Machine-learning estimates for known or invented materials:

We ran ML-DFT-r2SCAN on trigonal Co$_3$GaV$_2$ (No. 164) (remark: without LO-TO splitting) and found that its highest-frequency Γ mode without LO–TO splitting is 301 cm^-1.

When triclinic AlInSSe$_3$Zn (No. 1) is calculated with ML-DFT-r2SCAN, the isotopically pure average lattice thermal conductivity at 300 K (r2SCAN, BTE) is 6.9 W m⁻¹ K⁻¹.

We ran ML-r2SCAN+rVV10 on amorphous 70ZnO-16SnO$_2$-14HfO$_2$ (mol%) (remark: a learned potential made the glass) and found that its modulus of elasticity is 109 GPa.

We ran ML-DFT-r2SCAN on Cr and Fe on each other's sites in Sb2CrFe3 (R-3m) (charge: 0) and found that its ΔE for site exchange of a nearby atom pair is 0.32 eV.

We ran ML-r2SCAN+rVV10 with HSE06 band edges on Zn(0001) on LaPO4(010) (monazite structure) and found that its n-type Schottky barrier is 3.33 eV.

We ran ML-DFT-r2SCAN on one palladium and one silver atom with their lattice sites swapped in orthorhombic AgBa$_3$Pd$_4$ScY$_2$ (No. 63) (charge: 0) and found that its ΔE for site exchange of a nearby atom pair is 0.12 eV.

We ran ML-r2SCAN+rVV10 with HSE06 band edges on R-3 Ba2BiSbO6(01-12) on P63/mmc LaSeF(10-10) and found that its VBM of Ba$_2$BiSbO$_6$ relative to LaSeF is 0.19 eV.

We ran ML-r2SCAN+rVV10 on hexagonal HfK$_2$O$_3$ (No. 193) and found that its bulk modulus K is 92 GPa.

We ran ML-r2SCAN+rVV10 with HSE06 band edges on K$_2$Te(111) on a CaTe(100) substrate and found that its VBM of K$_2$Te relative to CaTe is -0.31 eV.

When RhO(AsO4) (Cc) is calculated with ML-r2SCAN+U, the predicted energy gap is 0.43 eV.

We ran ML-DFT-r2SCAN on rhombohedral KS$_2$Si (No. 166) and found that its bulk modulus K is 28.5 GPa.

We ran ML-HSE06 + spin-orbit coupling on the Si/In$_{0.5}$Al$_{0.3125}$Ga$_{0.1875}$P heterojunction grown on Zn$_{0.625}$Cd$_{0.375}$Se(001) (remark: this method failed a lab check) and found that its VBM of Si relative to In$_{0.5}$Al$_{0.3125}$Ga$_{0.1875}$P is 0.50 eV.